# Output of a DFT surrogate for known or invented materials (not first-principles results)

[ML-r2SCAN+U] LiCaMg4Cr4Si5O24As [I-4c2], neutral oxygen vacancy: ΔM_tot per vacancy = -0.001 Bohr magnetons
[ML-DFT-r2SCAN] AgCuHgSiSe4 [I-4], neutral Cu vacancy: ΔM_tot per vacancy = 0.000 Bohr magnetons
[ML-DFT-r2SCAN] PdRb2S2 [Immm], neutral sulfur vacancy: ΔM_tot per vacancy = -0.001 Bohr magnetons
[ML-DFT-r2SCAN] Nb3Sc20Hf2N25 [C2/m], neutral nitrogen vacancy: ΔM_tot per vacancy = 0.005 Bohr magnetons
[ML-DFT-r2SCAN] AgLa3O5 [Pbca], neutral oxygen vacancy: ΔM_tot per vacancy = -0.001 Bohr magnetons
[ML-DFT-r2SCAN] Sc3Co2In3 [P-62m], neutral Sc vacancy: ΔM_tot per vacancy = 0.765 Bohr magnetons
[ML-r2SCAN+U] GaKSi3O8 feldspar [P-1], neutral oxygen vacancy: ΔM_tot per vacancy = 0.002 Bohr magnetons
[ML-DFT-r2SCAN] Fe5MgGe4 [P4/mmm], neutral iron vacancy: ΔM_tot per vacancy = 2.225 Bohr magnetons
[ML-DFT-r2SCAN] WTiAl2Sr4O12 [P4/m], neutral oxygen vacancy: ΔM_tot per vacancy = 0.039 Bohr magnetons
[ML-r2SCAN+rVV10] AuCeI [P-3m1], neutral iodine vacancy: ΔM_tot per vacancy = 0.042 Bohr magnetons
[ML-DFT-r2SCAN] Zn3NdGe4H12 [Im-3], neutral hydrogen vacancy (remark: 4f moments left out): ΔM_tot per vacancy = 0.309 Bohr magnetons
[ML-r2SCAN+rVV10] Hg5Al2Te8 [I-4m2], neutral Hg vacancy: ΔM_tot per vacancy = -0.001 Bohr magnetons
[ML-DFT-r2SCAN] TaK3Te2S2 [Fmm2], neutral sulfur vacancy: ΔM_tot per vacancy = -0.001 Bohr magnetons
[ML-DFT (LDA)] Ce3Sc3TePd2 [F-43m], neutral cerium vacancy: ΔM_tot per vacancy = -0.233 Bohr magnetons
[ML-r2SCAN+rVV10] Ta2O6C4 [C2/m], neutral oxygen vacancy: ΔM_tot per vacancy = 0.004 Bohr magnetons
[ML-DFT-r2SCAN] TlHf8Y5Se6 [P3m1], neutral hafnium vacancy: ΔM_tot per vacancy = 0.005 Bohr magnetons
[ML-DFT-r2SCAN] Sc5AsS5 [P-3m1], neutral sulfur vacancy: ΔM_tot per vacancy = 0.003 Bohr magnetons
[ML-r2SCAN+rVV10] GaLiTe2 [I-42d], neutral tellurium vacancy: ΔM_tot per vacancy = 0.001 Bohr magnetons
[ML-r2SCAN+rVV10] InCa2CuTe4 [Cm], neutral copper vacancy: ΔM_tot per vacancy = 0.003 Bohr magnetons
[ML-DFT-r2SCAN] PbVO4 [Cmmm], neutral O vacancy: ΔM_tot per vacancy = 0.006 Bohr magnetons
[ML-r2SCAN+rVV10] TiAuS2 [P63/mmc], neutral gold vacancy: ΔM_tot per vacancy = -0.001 Bohr magnetons
[ML-DFT-r2SCAN] Ag7Sb4Rh2Br7O12 [Fd-3m], neutral bromine vacancy: ΔM_tot per vacancy = 0.331 Bohr magnetons
[ML-DFT-r2SCAN] Ag3ZrTe4 [Cmce], neutral Ag vacancy: ΔM_tot per vacancy = -0.002 Bohr magnetons
[ML-DFT-r2SCAN] CuGa3Mg6 [P21/m], neutral magnesium vacancy: ΔM_tot per vacancy = 0.001 Bohr magnetons
[ML-DFT-r2SCAN] Ga3Ra3N5 [C2/c], neutral nitrogen vacancy: ΔM_tot per vacancy = 1.009 Bohr magnetons
[ML-DFT-r2SCAN] BaNdMgPO6 [F-43m], neutral O vacancy (remark: 4f moments left out): ΔM_tot per vacancy = 0.001 Bohr magnetons
[ML-DFT-r2SCAN] Ac2SeS [R-3m], neutral actinium vacancy: ΔM_tot per vacancy = 0.003 Bohr magnetons
[ML-DFT-r2SCAN] FeSeS [P2/m], neutral S vacancy: ΔM_tot per vacancy = 0.015 Bohr magnetons
[ML-DFT-r2SCAN] La2TeS2 [P-3m1], neutral sulfur vacancy: ΔM_tot per vacancy = 0.006 Bohr magnetons
[ML-r2SCAN+D4] NaCa3VN4 [Pmc21], neutral N vacancy: ΔM_tot per vacancy = 1.007 Bohr magnetons
[ML-r2SCAN+rVV10] Fe4Si4Sb4C13O18 [Fmmm], neutral oxygen vacancy: ΔM_tot per vacancy = -0.004 Bohr magnetons
[ML-DFT-r2SCAN] Pd6Fe [C2/m], neutral iron vacancy: ΔM_tot per vacancy = -3.347 Bohr magnetons